Approximate values from a learned model for real and hypothetical materials (not calculations)

When Sr4Ga6O12Te [Cmc2_1, orthorhombic] (at 300 K) is calculated with ML-r²SCAN, the lattice thermal conductivity without isotope scattering is 1.24 W/m·K.
We ran ML-r2SCAN+rVV10 on KInSiSe4 [I-4, tetragonal] and found that its directionally averaged lattice thermal conductivity κ_l at 300 K for a monoisotopic composition (Peierls–Boltzmann equation, r2SCAN) is 0.80 W/m·K.
We ran ML-r²SCAN on HgGa2Si6Se2 [P-3m1] (at 300 K) and found that its lattice thermal conductivity without isotope scattering is 11.7 W/m·K.
When La2CdNiO6 [Fddd, orthorhombic] (at 300 K) is calculated with ML-r2SCAN+U, the lattice thermal conductivity without isotope scattering is 2.64 W/m·K.
When ScZnCoSe2S2 [P1, triclinic] (at 300 K) is calculated with ML-r2SCAN+rVV10, the lattice thermal conductivity without isotope scattering is 6.0 W/m·K.
We ran ML-r2SCAN+U on GaV2O6 [Cm] (at 300 K) and found that its lattice thermal conductivity without isotope scattering is 2.94 W/m·K.
We ran ML-r2SCAN+rVV10 on La3AuIn2Se8 [I-42d, tetragonal] (temperature: 300) and found that its directionally averaged lattice thermal conductivity κ_l at 300 K for a monoisotopic composition (Peierls–Boltzmann equation, r2SCAN) is 0.38 W/m·K.
We ran ML-r2SCAN+rVV10 on Na3Be3AlSb4 [P6_3mc, hexagonal] (at 300 K) and found that its lattice thermal conductivity without isotope scattering is 2.83 W/m·K.
When CdGa2S4 [I-4, tetragonal] (temperature: 300) is calculated with ML-r2SCAN+rVV10, the directionally averaged lattice thermal conductivity κ_l at 300 K for a monoisotopic composition (Peierls–Boltzmann equation, r2SCAN) is 7.6 W/m·K.
We ran ML-r²SCAN on GaRhSe3 [Pnma, orthorhombic] and found that its directionally averaged lattice thermal conductivity κ_l at 300 K for a monoisotopic composition (Peierls–Boltzmann equation, r2SCAN) is 12.5 W/m·K.
When Ga2CO [R-3m, rhombohedral] is calculated with ML-r²SCAN, the directionally averaged lattice thermal conductivity κ_l at 300 K for a monoisotopic composition (Peierls–Boltzmann equation, r2SCAN) is 11.5 W/m·K.
We ran ML-r²SCAN on Lu2O2(O2) [C2/m] and found that its directionally averaged lattice thermal conductivity κ_l at 300 K for a monoisotopic composition (Peierls–Boltzmann equation, r2SCAN) is 20.6 W/m·K.